MgPd(110) (Pm-3m) on top of PtS(101) (P4_2/mmc) by ML-r2SCAN+rVV10 with HSE06 band edges (remark: this method failed a lab check) → n-SBH 0.69 eV
RuO2(100) (P4_2/mnm) on top of CdSnAs2(110) (I-42d) by ML-r2SCAN+rVV10 with HSE06 band edges (remark: this method failed a lab check) → n-SBH -0.15 eV
P-3m1 Ni2In3(0001) on F-43m Li2AgSb(110) by ML-r2SCAN+rVV10 with HSE06 band edges (remark: this method failed a lab check) → n-SBH 0.90 eV
TiAl(110) (P4/mmm) on top of PtAs2(110) (Pa-3) by ML-r2SCAN+rVV10 with HSE06 band edges (remark: this method failed a lab check) → n-SBH 0.23 eV